Neural-network predictions for real and hypothetical materials.

Compound  Space group  Theory  Cohesive energy (E_coh) [eV atom⁻¹]
Ir6Sc9N3Cl22  C2/c  ML-DFT (r2SCAN)  4.83
C15H11Cl2N3O2S  P-1  ML-r2SCAN+rVV10  5.03
U3CaNa4N8  R-3m  ML-DFT (r2SCAN)  4.99
AmCl5  P-1  ML-r2SCAN+rVV10  3.24
Al4CuLuGeSi  R3m  ML-DFT (r2SCAN)  4.25
CrK6S12  C2/m  ML-DFT (r2SCAN)  3.13
RhFeSr3  P21/c  ML-DFT (r2SCAN)  3.12
La3Ni2Ag9  Immm  ML-DFT (r2SCAN)  3.51
LiBiMgO4  Imma  ML-DFT (r2SCAN)  4.21
La3NP2  P-3m1  ML-r2SCAN+rVV10  5.76
Ni17Ge3P4Ir12Ru2  Fm-3m  ML-DFT (r2SCAN)  5.53
Mg2Ga2HgPd10  P1  ML-DFT (r2SCAN)  3.88
MgHf4As2P  P-6m2  ML-DFT (r2SCAN)  5.49
GaS2  Pnnm  ML-r2SCAN+rVV10  3.56
C3H6K2N10O4  P-1  ML-r2SCAN+rVV10  4.32
LaAg2Pb  Fm-3m  ML-DFT (r2SCAN)  3.47
Mn3Na2Te2Se4  Cm  ML-DFT (r2SCAN)  3.23
Ga4Sr5  C2/m  ML-DFT (r2SCAN)  2.67
Ce3AlS6  Cmc21  ML-r2SCAN+rVV10  5.65
SnSi15O32  P1  ML-DFT (r2SCAN)  6.37
CuCaAsH  P4/nmm  ML-r2SCAN+rVV10  3.60
Sn2PdSr3O9  P-3m1  ML-DFT (r2SCAN)  4.91
TaCo2Ge  C2  ML-DFT (r2SCAN)  5.59
FrLiN2H4  P6222  ML-DFT (r2SCAN)  3.08